Note: every value here is a machine-learned estimate of the named method's result; none was calculated or measured. Some random noise has been added.

We report the ML-r2SCAN+rVV10 relaxed work of separation (impurity left on the energetically preferred surface) for the molybdenum(110)-on-lanthanum aluminate (10-14) (rhombohedral perovskite type) interface carrying 9.9e14 oxygen atoms per square centimetre (remark: this method failed a lab check: a work of adhesion's change between two substrates) as 1.7 J m⁻².
According to ML-r2SCAN+rVV10, the work of separation for gold(111) deposited over fluorine impurities at 9.3e14 cm⁻² on zirconia(001) (baddeleyite structure) (remark: this method failed a lab check: a work of adhesion's change between two substrates) equals 1.8 J m⁻².
ML-r2SCAN+rVV10 predicts the work of adhesion (energy per area to part the interface into relaxed surfaces, leaving the impurity where the energy is lower) for copper(111) on zirconium carbide (001) (rock salt type) with an amount of fluorine equivalent to 0.17 ML trapped beneath the film (remark: this method has passed no lab check, and failed one on pairs that react) to be 1.5 J m⁻².
If you need the relaxed separation work for the gold(111)/hafnium oxide (-111) (baddeleyite structure) boundary decorated with 1.0e15 atoms/cm² of fluorine (remark: this method failed a lab check: a work of adhesion's change between two substrates), ML-r2SCAN+rVV10 gives 2.0 J m⁻².
Estimated work of separation (relaxed separated slabs minus the joined interface, per unit area, with the impurity on its preferred side) for an interface holding 0.83 ML of sulfur between copper(001) and hafnium silicate (101) (zircon type) (remark: not checked against measurements) (ML-DFT (r2SCAN)): 0.4 J m⁻².
As for the palladium(001)/tin dioxide (101) (rutile type) interface with chlorine impurities at 1.0e15 cm⁻² (remark: not checked against measurements), the relaxed work of adhesion with ML-DFT (r2SCAN) comes out at about 0.1 J m⁻².
The relaxed work of separation obtained with ML-DFT (r2SCAN) for copper(001) on TiO2-terminated barium titanate (001) (cubic perovskite type) with 10.1 atoms of hydrogen per square nanometre where the two meet (remark: not checked against measurements) is 0.4 J m⁻².
Density functional theory with ML-DFT (r2SCAN) puts the relaxed work of adhesion for the molybdenum(110)/yttrium oxide (110) (bixbyite type) junction incorporating 6.3 atoms of manganese per square nanometre (remark: not checked against measurements) at 2.3 J m⁻².
In ML-DFT (r2SCAN), the separation energy per unit area (after relaxation, impurity kept on the side that minimizes the energy) associated with an interface holding oxygen at 10.5 atoms per nm² between nickel(001) and TiO2-terminated strontium titanate (001) (cubic perovskite type) (remark: not checked against measurements) is 0.2 J m⁻².
For palladium(001) in contact with yttrium orthosilicate (-111) (X2 oxyorthosilicate type) across an interface containing 5.3 manganese atoms per square nanometre (remark: this method failed a lab check: a work of adhesion's change between two substrates), we find the ML-r2SCAN+rVV10 relaxed work of separation (cost per unit area of detaching the film, with the impurity on the more favourable face) to be 1.7 J m⁻².
For a system consisting of copper(111) deposited over silicon at a coverage of 0.13 ML on ruthenium dioxide (110) (rutile type) (remark: this method has passed no lab check, and failed one on pairs that react), the ML-r2SCAN+rVV10 film-substrate work of separation (including relaxation, with the impurity remaining on the surface where it is more stable) is 2.11 J m⁻².
With ML-DFT (r2SCAN), the work of separation for titanium nitride (001) on Al-terminated vanadium aluminum carbide (0001) (211 MAX type) with 12.8 atoms of nitrogen per square nanometre where the two meet (remark: not checked against measurements) is 1.48 J m⁻².
Modelling the potassium(110)/lanthanum hexaboride (111) (calcium hexaboride type) interface after the addition of hydrogen at 12.1 atoms per nm² (remark: this method has passed no lab check, and failed one on pairs that react) with ML-r2SCAN+rVV10, one finds that the interfacial work of separation is 0.5 J m⁻².
Based on ML-DFT (r2SCAN), the relaxed work of separation (cost per unit area of detaching the film, with the impurity on the more favourable face) for copper(111)/Al-terminated Nb₂AlC(0001) (211 MAX type) with a sheet density of 8.0e14 chlorine atoms per cm² between film and substrate (remark: not checked against measurements) is estimated at 0.3 J m⁻².
